Machine-learning estimates, not calculations

Task: estimate the estimated r²SCAN+rVV10 result for Pm-3m YAg(110) on Fm-3m DyH2(110).
Answer: ideal work of separation (W_sep) 1.8 J/m^2

Task: estimate the estimated r²SCAN+rVV10 result for I41md NbP(001) on Pnma ZrGe(001).
Answer: ideal work of separation (W_sep) 3.39 J/m^2